Output of a DFT surrogate for real and hypothetical materials (not calculations):

| formula | functional | remark | result |
|---|---|---|---|
| melt-quenched amorphous Ga–Si–As (26 at.% Ga, 41 at.% Si and 33 at.% As) | ML-r2SCAN+D3 | a learned potential made the glass | estimated E_gap (excl. tail states) 1.72 eV |
| melt-quenched amorphous Ga–Ge–Te (9 at.% Ga, 15 at.% Ge and 76 at.% Te) | ML-r2SCAN+D3 | a learned potential made the glass | estimated E_gap (excl. tail states) 0.93 eV |
| amorphous Sc68As32 oxide | ML-DFT (r2SCAN) | a learned potential made the glass | estimated band gap (tail states included) 3.82 eV |
| amorphous Ge18Sb15Ga15Se52 | ML-r2SCAN+D3 | a learned potential made the glass | estimated E_gap (excl. tail states) 1.52 eV |
| melt-quenched amorphous As–Se–S (30 at.% As, 36 at.% Se and 34 at.% S) | ML-hybrid DFT (HSE06) | a learned potential made the glass | estimated E_gap (excl. tail states) 2.40 eV |
| melt-quenched amorphous Si₀.₇₄Al₀.₁₆Ta₀.₀₅P₀.₀₅Ox | ML-hybrid DFT (HSE06) | a learned potential made the glass | estimated band gap (tail states included) 5.59 eV |
| amorphous Ge33As24S43 | ML-r2SCAN+D3 | a learned potential made the glass | estimated E_gap (excl. tail states) 1.63 eV |
| melt-quenched amorphous Ge–Si–S (17 at.% Ge, 25 at.% Si and 58 at.% S) | ML-hybrid DFT (HSE06) | a learned potential made the glass | estimated E_gap (excl. tail states) 2.92 eV |
| amorphous Si13Sb13Te37Se37 | ML-r2SCAN+D3 | a learned potential made the glass | estimated E_gap (excl. tail states) 1.31 eV |
| melt-quenched amorphous Ga–Ge–Te–S (37 at.% Ga, 21 at.% Ge, 26 at.% Te and 16 at.% S) | ML-hybrid DFT (HSE06) | a learned potential made the glass | estimated E_gap (excl. tail states) 1.84 eV |
| melt-quenched amorphous Ta-Si-Y-O-N (cation ratio Ta:Si:Y = 57:25:18, N/(N+O) = 0.4) | ML-DFT (r2SCAN) | a learned potential made the glass | estimated band gap (tail states included) 2.62 eV |
| melt-quenched amorphous Si-Sr-O-N (cation ratio Si:Sr = 89:11, N/(N+O) = 0.27) | ML-hybrid DFT (HSE06) | a learned potential made the glass | estimated band gap (tail states included) 4.48 eV |
| melt-quenched amorphous Si–As–Se (6 at.% Si, 22 at.% As and 72 at.% Se) | ML-r2SCAN+D3 | a learned potential made the glass | estimated E_gap (excl. tail states) 1.72 eV |
| melt-quenched amorphous Si–As–Te–Se (13 at.% Si, 27 at.% As, 48 at.% Te and 12 at.% Se) | ML-r2SCAN+D3 | a learned potential made the glass | estimated E_gap (excl. tail states) 1.23 eV |
| melt-quenched amorphous SiYTaOx (Si:Y:Ta = 77:17:6) | ML-DFT (r2SCAN) | a learned potential made the glass | estimated band gap (tail states included) 4.47 eV |
| melt-quenched amorphous As–Sb–Te–Se (20 at.% As, 6 at.% Sb, 62 at.% Te and 12 at.% Se) | ML-r2SCAN+D3 | a learned potential made the glass | estimated E_gap (excl. tail states) 0.98 eV |